Estimates for ideal, clean interfaces

Within ML-predicted r2SCAN+rVV10, TmIn3(110) (Pm-3m)/ZrRu(100) (Pm-3m) is found to have a work per unit area to separate the interface into two free surfaces of 3.6 J/m^2. SiC(100) (F-43m)/NaI(110) (Fm-3m) was studied in ML-predicted r2SCAN+rVV10, where its work per unit area to separate the interface into two free surfaces equals 0.7 J/m^2. SnO2(100) (P4_2/mnm)/Te2O5(100) (P2_1) was studied in ML-predicted r2SCAN+rVV10, where its work per unit area to separate the interface into two free surfaces equals 1.5 J/m^2. YGe3(010) (Cmcm)/GaSb(100) (F-43m) was studied in ML-predicted r2SCAN+rVV10 (remark: this method failed a lab check: work of separation), where its work per unit area to separate the interface into two free surfaces equals 1.9 J/m^2. GaP(110) (F-43m)/ZrCoBi(110) (F-43m) was studied in ML-predicted r2SCAN+rVV10, where its work per unit area to separate the interface into two free surfaces equals 1.6 J/m^2. Within ML-predicted r2SCAN+rVV10, Au(100) (Fm-3m)/Ti5Se4(100) (I4/m) is found to have a work per unit area to separate the interface into two free surfaces of 1.4 J/m^2. Within ML-predicted r2SCAN+rVV10, NbRu(111) (P4/mmm)/MgSe(100) (Fm-3m) (remark: this method failed a lab check: work of separation) is found to have a work per unit area to separate the interface into two free surfaces of 1.9 J/m^2. Within ML-predicted r2SCAN+rVV10, FeSe2(101) (Pnnm)/RbGeI3(110) (Pm-3m) is found to have a work per unit area to separate the interface into two free surfaces of 0.3 J/m^2.